Machine-learning estimates, not calculations

ML-HSE06 predicts that sulfur replacing a carbon atom next to interstitial sodium in 4H-SiC has a complex binding energy with E_F at the conduction band's bottom of 0.46 eV.